{"formula": "cubic copper", "sg": "Fm-3m", "case": "dilute limit of Zr doping", "xc": "ML-r²SCAN", "solution energy referenced to the solute's elemental chemical potential [eV]": 0.72}
{"formula": "Ti3O(10-11) (P-31c) grown on NiAl(110) (Pm-3m)", "xc": "ML-r2SCAN+rVV10", "remark": "this method failed a lab check", "work of separation W_sep [J m⁻²]": 3.34}
{"formula": "tetragonal Sc3Si6N11 (100)", "sg": "P4bm", "xc": "ML-r²SCAN", "surface energy γ [J m⁻²]": 2.15}
{"formula": "hexagonal TlNiBr3", "sg": "P63/mmc", "xc": "ML-r2SCAN+U+rVV10", "m_e* [mₑ]": 3.8}
{"formula": "Er(0001) (P63/mmc)/MgB7(011) (Imma)", "xc": "ML-r2SCAN+rVV10 with HSE06 band edges", "remark": "this method failed a lab check; 4f levels left out", "Schottky barrier to the conduction band [eV]": 0.91}
{"formula": "monolayer MoSi2N4 on Td-MoTe2", "xc": "ML-r2SCAN+rVV10 with HSE06 band edges", "remark": "this method failed a lab check", "Schottky barrier to the conduction band [eV]": 1.03}
{"formula": "In0.1875Al0.8125As0.1875P0.8125/Ge heterojunction grown on In0.1875Al0.8125As(001)", "xc": "ML-HSE06 + SOC", "remark": "this method failed a lab check", "valence band step from Ge to In0.1875Al0.8125As0.1875P0.8125 [eV]": -1.29}
{"formula": "tetragonal Hf4CuAu", "sg": "P4/mmm", "xc": "ML-MS2", "formation energy per atom [eV atom⁻¹]": -0.29}
{"formula": "largely disordered Tl3Zr gate electrode on amorphous ZrO2", "xc": "ML-r²SCAN", "remark": "a learned potential made the glass", "work of separation W_sep without relaxation [J m⁻²]": 1.61}
{"formula": "orthorhombic Mg2TiCd2SiS8", "sg": "Pbca", "xc": "ML-r2SCANh", "remark": "without LO-TO splitting", "highest phonon wavenumber at q = 0 (without LO–TO splitting) [cm-1]": 551}
{"formula": "hexagonal SrCaHgP2", "sg": "P63mc", "xc": "ML-r2SCAN+rVV10", "direction-averaged phonon thermal conductivity of the isotopically pure crystal at 300 K from the Boltzmann transport equation with r2SCAN [W/mK]": 1.77}
{"formula": "Os3Sc gate electrode on amorphous HfO2", "xc": "ML-r²SCAN", "remark": "a learned potential made the glass", "work of separation W_sep without relaxation [J m⁻²]": 3.53}
{"formula": "amorphous Si59P23Zr12Ca6 oxynitride with 14% N", "xc": "ML-r²SCAN", "remark": "a learned potential made the glass", "static dielectric constant": 6.16}
{"formula": "rhombohedral KGa4F13", "sg": "R-3c", "xc": "ML-HSE", "optical permittivity ε_opt": 2.06}
{"formula": "monoclinic sodium tetratungstate", "sg": "C2/m", "xc": "ML-r2SCANh", "estimated energy gap [eV]": 2.96}
{"formula": "a-Al0.39Y0.3Si0.25Ti0.06O1.655", "xc": "an ML model of a learned potential", "volumetric mass density [g cm⁻³]": 3.53}
{"formula": "orthorhombic V2Sn3Ge3Se10", "sg": "Pca21", "xc": "ML-HSE", "estimated energy gap [eV]": 0.81}
{"formula": "crystalline Ca gate electrode on amorphous Al2O3, with 7 O/nm² at the interface", "xc": "ML-r²SCAN", "remark": "a learned potential made the glass; this method failed a lab check", "EWF [eV]": 3.14}
{"formula": "a-TiSiOxNy (Ti:Si = 73:27, O:N = 78:22)", "xc": "ML-r2SCAN+rVV10", "remark": "a learned potential made the glass", "volumetric mass density [g cm⁻³]": 3.62}
{"formula": "tetragonal Ag2YO4", "sg": "I41/a", "xc": "ML-r2SCAN and PBEsol+U", "static relative permittivity": 15.7}
{"formula": "a-Si0.81Mg0.11K0.08O1.77", "xc": "ML-r2SCAN+rVV10", "remark": "a learned potential made the glass", "volumetric mass density [g cm⁻³]": 2.29}
{"formula": "triclinic C2H9N4AgO3Se", "sg": "P-1", "xc": "ML-r2SCAN+rVV10", "m_e* [mₑ]": 2.33}
{"formula": "monoclinic Zn3Mo2O9", "sg": "P21/m", "case": "interstitial copper (Cu_i)", "xc": "ML-HSE", "remark": "further charges may be stable", "E(0/+1) - E_VBM [eV]": 3.53}
{"formula": "CrB4(001) (Pnnm)/TbN(100) (Fm-3m)", "xc": "ML-r2SCAN+rVV10 with HSE06 band edges", "remark": "this method failed a lab check; 4f levels left out", "Schottky barrier to the conduction band [eV]": -0.18}
{"formula": "orthorhombic tin(II) oxide carbodiimide", "sg": "Pccn", "case": "antimony atom occupying a tin lattice site (SbSn)", "xc": "ML-HSE", "remark": "further charges may be stable", "E(0/+1) - E_VBM [eV]": 1.56}
{"formula": "LuScO2I2", "sg": "C2/m", "xc": "ML-HSE", "estimated energy gap [eV]": 3.40}
{"formula": "BaPd(111) (Cmcm) grown on SrSn2As2(0001) (R-3m)", "xc": "ML-r2SCAN+rVV10", "remark": "this method failed a lab check", "work of separation W_sep [J m⁻²]": 0.95}
{"formula": "cubic strontium nitride fluoride", "sg": "Fd-3m", "case": "sulfur atom occupying a fluorine lattice site (SF)", "xc": "ML-r2SCAN with HSE06 band edges", "remark": "further charges may be stable", "E(-1/0) - E_VBM [eV]": 0.69}
{"formula": "tetragonal CaBe2", "sg": "I4/mmm", "xc": "ML-r²SCAN", "bulk elastic modulus [GPa]": 40.3}
{"formula": "C6H4CsNO3", "sg": "P21/c", "case": "P on O's site", "xc": "ML-HSE", "remark": "further charges may be stable", "E(-1/0) - E_VBM [eV]": 2.60}
{"formula": "cubic K2InPuO6", "sg": "Fm-3m", "xc": "ML-HSE", "optical permittivity ε_opt": 4.57}
{"formula": "monoclinic Lu2RuO5", "sg": "C2/c", "xc": "ML-r2SCANh", "static relative permittivity": 17.9}